Values estimated by a neural network (not simulated directly).

With ML-r2SCAN+D3, we obtain for amorphous Ge43Si10Sb10Se37 (remark: a learned potential made the glass) a formation energy of -0.1 eV/atom.

With ML-r2SCAN+D3, we obtain for amorphous S0.43Sb0.27Si0.19Se0.11 (remark: a learned potential made the glass) a formation energy of -0.4 eV/atom.

Calculations on amorphous Mg38Si32Ta19Al11 oxynitride with 40% N with ML-DFT-r2SCAN (remark: a learned potential made the glass) yield a formation energy of -2.2 eV/atom.

Calculations on amorphous S0.84Ga0.16 with ML-r2SCAN+D3 (remark: a learned potential made the glass) yield a formation energy of -0.2 eV/atom.

With ML-r2SCAN+D3, we obtain for amorphous Sb50Ge5Se35S10 (remark: a learned potential made the glass) a formation energy of -0.1 eV/atom.

Calculations on amorphous Sb19Ge21Si11Se49 with ML-r2SCAN+D3 (remark: a learned potential made the glass) yield a formation energy of -0.2 eV/atom.

Calculations on amorphous Si71Mg29 oxynitride with 11% N with ML-DFT-r2SCAN (remark: a learned potential made the glass) yield a formation energy of -2.7 eV/atom.

With ML-DFT-r2SCAN, we obtain for amorphous silicon yttrium tantalum oxynitride (Y/(Si+Y+Ta) = 0.25, Ta/(Si+Y+Ta) = 0.18, N/(N+O) = 0.06) (remark: a learned potential made the glass) a formation energy of -3.0 eV/atom.

With ML-r2SCAN+D3, we obtain for amorphous S-Ga (30 at.% Ga, balance S) (remark: a learned potential made the glass) a formation energy of -0.4 eV/atom.

Calculations on amorphous Si72La21Y7 oxide with ML-DFT-r2SCAN (remark: a learned potential made the glass) yield a formation energy of -3.1 eV/atom.

With ML-r2SCAN+D3, we obtain for amorphous S0.76As0.19Sb0.05 (remark: a learned potential made the glass) a formation energy of 0.0 eV/atom.

Calculations on amorphous La54Al30Se16 oxide with ML-DFT-r2SCAN (remark: a learned potential made the glass) yield a formation energy of -3.2 eV/atom.

Calculations on amorphous silicon germanium yttrium oxynitride (Ge/(Si+Ge+Y) = 0.42, Y/(Si+Ge+Y) = 0.12, N/(N+O) = 0.25) with ML-DFT-r2SCAN (remark: a learned potential made the glass) yield a formation energy of -2.2 eV/atom.

Calculations on amorphous Se0.5Ge0.32As0.1Si0.08 with ML-r2SCAN+D3 (remark: a learned potential made the glass) yield a formation energy of -0.1 eV/atom.

With ML-r2SCAN+D3, we obtain for amorphous Se0.68Ge0.22Sb0.1 (remark: a learned potential made the glass) a formation energy of -0.2 eV/atom.

Calculations on amorphous silicon tantalum oxynitride (Ta/(Si+Ta) = 0.37, N/(N+O) = 0.35) with ML-DFT-r2SCAN (remark: a learned potential made the glass) yield a formation energy of -2.2 eV/atom.

With ML-DFT-r2SCAN, we obtain for amorphous Al44Si39La17 oxide (remark: a learned potential made the glass) a formation energy of -3.2 eV/atom.

Calculations on amorphous silicon yttrium lanthanum oxynitride (Y/(Si+Y+La) = 0.36, La/(Si+Y+La) = 0.13, N/(N+O) = 0.33) with ML-DFT-r2SCAN (remark: a learned potential made the glass) yield a formation energy of -2.7 eV/atom.

With ML-r2SCAN+D3, we obtain for amorphous Se0.93As0.07 (remark: a learned potential made the glass) a formation energy of 0.1 eV/atom.

Calculations on amorphous As17Si7Se76 with ML-r2SCAN+D3 (remark: a learned potential made the glass) yield a formation energy of -0.1 eV/atom.

Calculations on amorphous As69Y23Al8 oxynitride with 21% N with ML-DFT-r2SCAN (remark: a learned potential made the glass) yield a formation energy of -2.1 eV/atom.

Calculations on amorphous Se0.64As0.28Ge0.05Ga0.03 with ML-r2SCAN+D3 (remark: a learned potential made the glass) yield a formation energy of -0.1 eV/atom.

With ML-DFT-r2SCAN, we obtain for amorphous Si0.62Sr0.38O1.62 (remark: a learned potential made the glass) a formation energy of -3.1 eV/atom.

Calculations on amorphous As50Se50 with ML-r2SCAN+D3 (remark: a learned potential made the glass) yield a formation energy of 0.0 eV/atom.